Estimated by a model fitted to DFT

- baddeleyite-type HfO$_2$, copper replacing hafnium adjacent to the fluorine interstitial (Cu$_{Hf}$–F$_{i}$): ML-estimated hybrid DFT (HSE06) association energy (positive if bound) for Fermi level at the host's own trapped hole's level 0.49 eV
- zinc-blende SiGe (F-43m), Pt on Si's site next to Zn on Ge's site, an ordered alloy: estimated hybrid DFT (HSE06) association energy (positive if bound) for Pt$_{Si}^{+1}$ + Zn$_{Ge}^{-2}$ ⇌ (Pt$_{Si}$-Zn$_{Ge}$)$^{-1}$ 1.05 eV